Estimated by a model fitted to DFT

4H-silicon carbide, Sn replacing C paired with vanadium replacing C by ML-hybrid DFT (HSE06) => complex binding energy (positive if bound) for (Sn_C–vanadium_C)^{0} from Sn_C^{0} + vanadium_C^{0} 0.33 eV
zinc-blende gallium phosphide, Ba replacing Ga paired with a N interstitial by surrogate hybrid DFT (HSE06) => complex binding energy (positive if bound) for (Ba_Ga–N_i)^{+} from Ba_Ga^{0} + N_i^{+} 0.74 eV
wurtzite zinc oxide, Ca replacing Zn paired with the Zn vacancy by ML-hybrid DFT (HSE06) => complex binding energy (positive if bound) for neutral defects 0.41 eV
HfO2 (hafnium oxide) [Pca21, no. 29], Y replacing Hf paired with a Cu interstitial by estimated hybrid DFT (HSE06) (remark: shallow levels aren't counted) => (2-/4-) defect level below the bottom of the conduction band 0.08 eV
diamond cubic silicon, substitutional Be paired with substitutional Zn by estimated hybrid DFT (HSE06) (remark: shallow levels aren't counted) => (0/-) defect level below the bottom of the conduction band 0.94 eV
antiferrodistortive strontium titanate, Ga replacing O paired with Zn replacing Sr by surrogate hybrid DFT (HSE06) (remark: shallow levels aren't counted) => (6+/5+) defect level above the top of the valence band 0.16 eV
zinc-blende aluminum arsenide [F-43m, no. 216], Cu replacing Al paired with S replacing As by estimated hybrid DFT (HSE06) => complex binding energy (positive if bound) for (Cu_Al–S_As)^{-} from Cu_Al^{2-} + S_As^{+} 1.16 eV
zinc-blende ZnSe, Mo replacing Zn paired with P replacing Se by surrogate hybrid DFT (HSE06) (remark: shallow levels aren't counted) => (+/0) defect level below the bottom of the conduction band 1.25 eV
diamond-cubic Ge [Fd-3m], Bi on Ge's site next to Cl on Ge's site by surrogate hybrid DFT (HSE06) => complex binding energy (positive if bound) for (Bi_Ge–Cl_Ge)^{+} from Bi_Ge^{+} + Cl_Ge^{0} 1.12 eV
ordered Si0.5Ge0.5 [F-43m, no. 216], C interstitial migration, ordered zinc-blende, singly negative by estimated DFT (r2SCAN) => migration barrier 0.74 eV
diamond (carbon), substitutional Bi paired with a N interstitial by ML-predicted hybrid DFT (HSE06) (remark: shallow levels aren't counted) => (+/0) defect level above the top of the valence band 1.47 eV
beta-Si3N4 [P63/m], Cd on Si's site next to interstitial Fe by ML-predicted hybrid DFT (HSE06) (remark: shallow levels aren't counted) => (2+/+) defect level above the top of the valence band 0.6 eV
α-tin monoxide [P4/nmm, no. 129], C replacing O paired with the O vacancy by ML-predicted hybrid DFT (HSE06) => complex binding energy (positive if bound) for Fermi energy at mid-gap 0.55 eV
wurtzite gallium nitride, W replacing Ga paired with Y replacing Ga by surrogate hybrid DFT (HSE06) => complex binding energy (positive if bound) for (W_Ga–Y_Ga)^{3+} from W_Ga^{3+} + Y_Ga^{0} 0.12 eV
InGaAs2 [P-4m2], Sr migration by the interstitial mechanism, ordered zinc-blende, charge +2 by ML-predicted DFT (r2SCAN) => migration barrier 1.22 eV
SnO2 (tin dioxide) [P42/mnm, no. 136], Ta interstitial migration, rutile, doubly positive by estimated hybrid DFT (HSE06) => migration barrier 1.3 eV
InP (indium phosphide) [F-43m, no. 216], Cl–vacancy pair moving on the P sublattice, zinc-blende, singly positive by ML-estimated hybrid DFT (HSE06) => migration barrier 2.28 eV
theta-alumina, Ca replacing Al paired with the Al vacancy by ML-estimated hybrid DFT (HSE06) (remark: shallow levels aren't counted) => (+/0) defect level above the top of the valence band 0.84 eV
ZnTe (zinc telluride) [F-43m, no. 216], C replacing Te paired with a F interstitial by surrogate hybrid DFT (HSE06) (remark: shallow levels aren't counted) => (2-/3-) defect level above the top of the valence band 1.17 eV
monoclinic zirconia [P21/c, no. 14], Zn replacing Zr paired with a Cr interstitial by ML-estimated hybrid DFT (HSE06) => complex binding energy (positive if bound) for Fermi energy at the conduction band edge 0.31 eV
Ga2O3 [C2/m], N migration by the interstitial mechanism, β-phase, charge -3 by ML-DFT (r2SCAN) => migration barrier 1.5 eV
h-boron nitride, C replacing B paired with Ge replacing B by ML-predicted hybrid DFT (HSE06) => complex binding energy (positive if bound) for neutral defects 1.81 eV
Ti (titanium) [P63/mmc, no. 194], Cl–vacancy pair moving on the Ti sublattice, hcp by ML-DFT (r2SCAN) => migration barrier 1.15 eV
zinc-blende boron arsenide, N replacing As paired with Nb replacing B by surrogate hybrid DFT (HSE06) (remark: shallow levels aren't counted) => (0/-) defect level above the top of the valence band 1.5 eV